Rough figures, taken from calculations and perturbed at random

## zinc-blende InP in F-43m, Se_P-Sn_In associate
approximate HSE06 results
binding energy Eb (> 0 is attractive) for Se_P^{+1} + Sn_In^{+1} + 2 e⁻ ⇌ (Se_P–Sn_In)^{0}: -0.25 eV

## polar orthorhombic HfO2 in Pca2_1, Ti_Hf-Va_O associate
approximate HSE06 results
binding energy Eb (> 0 is attractive) for EF = Ev + Eg/2: 0.94 eV